Machine-learning estimates, not calculations

beta-Si3N4 (P63/m), one Zr atom in place of a host Si atom paired with La at a site normally held by Si at nearest-neighbour distance; surrogate HSE06; fixed-charge binding energy (q = -1) 0.2 eV
monoclinic ZrO2, La_Zr-W_Zr complex; ML-estimated HSE06; binding energy evaluated at mid-gap 0.67 eV
monoclinic HfO2, substitutional As on the O sublattice paired with Mo on the Hf site; surrogate HSE06; binding energy (positive if they attract) (between neutral defects) 2.01 eV
rhombohedral LaAlO3, substitutional As on the O site in the first coordination shell of Sn at a site normally held by Al; estimated HSE06 (remark: shallow levels aren't counted); position of the +2/+1 level above the VBM 2.03 eV
θ-Al2O3, interstitially diffusing Mn in charge state +1; estimated HSE06; rate-limiting migration barrier 0.43 eV
3C-SiC, Bi on Si's site next to P on Si's site; ML-HSE06; complex binding energy with E_F at the valence band's top -0.42 eV
diamond cubic Si (Fd-3m), interstitial Ni next to interstitial vanadium (V, which isn't a vacancy); ML-hybrid DFT (HSE06); binding energy (positive if they attract) (Fermi level at mid-gap) 0.33 eV
rutile TiO2 (P42/mnm), one Mn atom in an interstitial position and Sb substituting for Ti on neighbouring sites; ML-predicted HSE06; reaction energy gain for Sb_Ti(+1) + Mn_i(0) → Sb_Ti–Mn_i(+1) 0.04 eV
bixbyite In2O3 (Ia-3), Si_O-Zr_In pair; ML-predicted HSE06; fixed-charge binding energy (q = +5) -1.25 eV
β-Ga2O3, Cd on Ga's site next to N on O's site; ML-estimated HSE06; charge-neutral pair binding energy 1.14 eV
α-quartz SiO2, Te(O) diffusing via V(O) carrying total charge 0; estimated HSE06; diffusion barrier 5.17 eV
wurtzite AlN, Mn on the Al site paired with Y on the Al site; ML-estimated HSE06 (remark: shallow levels aren't counted); transition level above valence band (0/-1) 2.44 eV
zinc-blende InP (F-43m), nearest-neighbor pair of the In vacancy and B replacing an In atom; estimated HSE06; reaction energy gain for B_In(0) + v_In(-2) → B_In–v_In(-2) 0.15 eV
ZnS, Ru interstitial in charge state 0, zinc-blende; ML-predicted HSE06; hopping barrier for long-range diffusion 1.05 eV
zinc-blende BN, N vacancy beside substitutional Hf on the B sublattice; ML-HSE06; binding energy (positive if they attract) (Hf_B(-1) + v_N(-1) → Hf_B–v_N(-2)) 5.96 eV
C (Fd-3m), substitutional Ge on the C site paired with the C monovacancy at nearest-neighbour distance; surrogate HSE06; Fermi-level-dependent binding energy at the valence band's top 5.58 eV